Estimates, from a fitted model

Columns: ML-estimated thermal conductivity [W m⁻¹ K⁻¹]; ML-estimated volume per atom [Å³]
MnAgSi₃O₈ | 2.08 12.8
GePd2O4 (Fd-3m) | 11.4 11.1
Nb₀.₇Sc₀.₃Se₂ | 2.40 22
Cd2Ge | 12.1 23
Sc₀.₄Yb₁.₆Ge₂O₇ | 3.46 12.6
cubic YSbRu (F4̄3m, No. 216) | 11.9 21
CaMgGe₂O₆ | 5.4 11.7
AlNaSr₂S₄ | 1.67 24